Approximate values from a learned model for materials that may not exist (not calculations).

an ML model of a learned potential gives amorphous Si96Ti4 oxide a density of 2.17 g/cm³.
an ML model of a learned potential predicts that a-Al0.92La0.08O1.5 has a density of 3.33 g/cm³.
an ML model of a learned potential predicts that amorphous Si90Sc10 oxynitride with 33% N has a density of 2.66 g/cm³.
an ML model of a learned potential predicts that a-Si0.76Al0.24O1.37N0.34 has a density of 2.52 g/cm³.